TaIr/diamond(110) Schottky contact / ML-r2SCAN with HSE06 band edges (remark: this method failed a lab check) / Φ_Bn: 4.33 eV
MoIr3/BP(001) Schottky contact / ML-r2SCAN with HSE06 band edges (remark: this method failed a lab check) / Φ_Bn: 1.25 eV
HfGe2/Si(100) Schottky contact / ML-r2SCAN with HSE06 band edges (remark: this method failed a lab check) / Φ_Bn: 0.32 eV
Ni2P on ZnO(0001) / ML-r2SCAN with HSE06 band edges (remark: this method failed a lab check) / Φ_Bn: 0.26 eV
NiGa on 3C-SiC(001) / ML-r2SCAN with HSE06 band edges (remark: this method failed a lab check) / Φ_Bn: 0.72 eV
MoAl5/Si(110) Schottky contact, with interfacial H / ML-r2SCAN with HSE06 band edges (remark: this method failed a lab check) / Φ_Bn: 0.47 eV
RhAs/Si(111) Schottky contact, with interfacial Mo / ML-r2SCAN with HSE06 band edges (remark: this method failed a lab check) / Φ_Bn: 0.56 eV
Ni2Ga3/Cd2SeTe(001) Schottky contact / ML-r2SCAN with HSE06 band edges (remark: this method failed a lab check) / Φ_Bn: 0.04 eV
MoB/GaN(0001) Schottky contact / ML-r2SCAN with HSE06 band edges (remark: this method failed a lab check) / Φ_Bn: 1.32 eV
TaCr2 on Ge(111) / ML-r2SCAN with HSE06 band edges (remark: this method failed a lab check) / Φ_Bn: 0.57 eV
PdAs2/H-terminated diamond(100) Schottky contact / ML-r2SCAN with HSE06 band edges (remark: this method failed a lab check) / Φ_Bn: 4.91 eV
Pt2Si/ZnS(001) Schottky contact / ML-r2SCAN with HSE06 band edges (remark: this method failed a lab check) / Φ_Bn: 1.63 eV
TiAl3/Ge(110) Schottky contact / ML-r2SCAN with HSE06 band edges (remark: this method failed a lab check) / Φ_Bn: 0.45 eV
Ti5Ge3/AlGaN2(10-10) Schottky contact / ML-r2SCAN with HSE06 band edges (remark: this method failed a lab check) / Φ_Bn: 1.55 eV
HfSn/GaSb(100) Schottky contact / ML-r2SCAN with HSE06 band edges (remark: this method failed a lab check) / Φ_Bn: 0.33 eV
Gd5Si3/GaN(000-1) Schottky contact / ML-r2SCAN with HSE06 band edges (remark: this method failed a lab check; 4f levels left out) / Φ_Bn: 0.68 eV
Pd2Ge/GaN(0001) Schottky contact / ML-r2SCAN with HSE06 band edges (remark: this method failed a lab check) / Φ_Bn: 1.15 eV
La5Si3/GaN(10-10) Schottky contact / ML-r2SCAN with HSE06 band edges (remark: this method failed a lab check) / Φ_Bn: 0.86 eV
SrGe/InP(100) Schottky contact / ML-r2SCAN with HSE06 band edges (remark: this method failed a lab check) / Φ_Bn: 0.06 eV
RhO2/ZnS(001) Schottky contact / ML-r2SCAN with HSE06 band edges (remark: this method failed a lab check) / Φ_Bn: 2.47 eV
Mg2Cu on 6H-SiC(000-1) / ML-r2SCAN with HSE06 band edges (remark: this method failed a lab check) / Φ_Bn: 1.52 eV
Nb6C5/Ga2AsSb(110) Schottky contact / ML-r2SCAN with HSE06 band edges (remark: this method failed a lab check) / Φ_Bn: 0.03 eV
Fe/β-Ga2O3(100) Schottky contact / ML-r2SCAN with HSE06 band edges (remark: this method failed a lab check) / Φ_Bn: 0.34 eV
VGe2 on BP(001) / ML-r2SCAN with HSE06 band edges (remark: this method failed a lab check) / Φ_Bn: 1.10 eV
AuSb2/InGaAs2(001) Schottky contact / ML-r2SCAN with HSE06 band edges (remark: this method failed a lab check) / Φ_Bn: 0.04 eV
Ir2Si on CdTe(001) / ML-r2SCAN with HSE06 band edges (remark: this method failed a lab check) / Φ_Bn: 0.53 eV
W2B/ZnTe(001) Schottky contact / ML-r2SCAN with HSE06 band edges (remark: this method failed a lab check) / Φ_Bn: 1.39 eV
FeGe on GaN(000-1) / ML-r2SCAN with HSE06 band edges (remark: this method failed a lab check) / Φ_Bn: 0.33 eV
NbB2/GaN(000-1) Schottky contact / ML-r2SCAN with HSE06 band edges (remark: this method failed a lab check) / Φ_Bn: 0.94 eV
Ta3Sb/ZnO(0001) Schottky contact / ML-r2SCAN with HSE06 band edges (remark: this method failed a lab check) / Φ_Bn: -0.69 eV
ZrZn/BeTe(110) Schottky contact / ML-r2SCAN with HSE06 band edges (remark: this method failed a lab check) / Φ_Bn: 1.40 eV
Ni2In3/InAlAs2(001) Schottky contact / ML-r2SCAN with HSE06 band edges (remark: this method failed a lab check) / Φ_Bn: 0.60 eV